Estimated by a model fitted to DFT

With surrogate r²SCAN+rVV10, we obtain for face-centered cubic nickel(110) on rhombohedral Pt2Te3(0001) an interfacial work of separation of 2.18 J m-2.
With surrogate r²SCAN+rVV10, we obtain for MAX-phase Zr2InN(0001) on hexagonal palladium silicide (10-10) an interfacial work of separation of 4.26 J m-2.
Calculations on hexagonal Hf5Ge3(10-10) on tetragonal Nb5Se4(100) with surrogate r²SCAN+rVV10 yield an interfacial work of separation of 1.57 J m-2.
With surrogate r²SCAN+rVV10, we obtain for cubic Co2MnSi(110) on hexagonal YGa2(10-11) an interfacial work of separation of 2.81 J m-2.
Calculations on face-centered cubic silver(111) on AuCu3-type TmIn3(100) with surrogate r²SCAN+rVV10 yield an interfacial work of separation of 1.84 J m-2.
With surrogate r²SCAN+rVV10, we obtain for hexagonal zinc(0001) on hexagonal beryllium oxide (10-10) (remark: this method failed a lab check: work of separation) an interfacial work of separation of 0.83 J m-2.
With surrogate r²SCAN+rVV10, we obtain for tetragonal PdHg(110) on monoclinic niobium diarsenide (001) an interfacial work of separation of 2.05 J m-2.
Calculations on orthorhombic lanthanum indate (001) on tetragonal bismuth oxyselenide (103) with surrogate r²SCAN+rVV10 yield an interfacial work of separation of 1.11 J m-2.
Calculations on rhombohedral strontium cyanamide (01-12) on cubic scandium fluoride (100) with surrogate r²SCAN+rVV10 yield an interfacial work of separation of 0.91 J m-2.
With surrogate r²SCAN+rVV10, we obtain for titanium disilicide (111) (Fddd) on tetragonal krypton difluoride (101) (remark: this method failed a lab check: work of separation) an interfacial work of separation of 3.69 J m-2.
With surrogate r²SCAN+rVV10, we obtain for hcp erbium(0001) on β-Ta2N(0001) an interfacial work of separation of 4.16 J m-2.
With surrogate r²SCAN+rVV10, we obtain for hexagonal SrCuAs(0001) on trigonal hafnium disulfide (0001) an interfacial work of separation of 0.97 J m-2.
Calculations on tetragonal SrNb4O6(001) on cubic BaNbO3(100) with surrogate r²SCAN+rVV10 yield an interfacial work of separation of 2.92 J m-2.
With surrogate r²SCAN+rVV10, we obtain for P63/mmc Sr(10-10) on Cmcm YSi(001) an interfacial work of separation of 1.19 J m-2.
Calculations on cubic boron phosphide (110) on perovskite neodymium gallate (100) with surrogate r²SCAN+rVV10 yield an interfacial work of separation of 2.1 J m-2.
Calculations on orthorhombic IrGe(101) on hexagonal lanthanum fluoride selenide (0001) with surrogate r²SCAN+rVV10 (remark: this method failed a lab check: work of separation) yield an interfacial work of separation of 0.94 J m-2.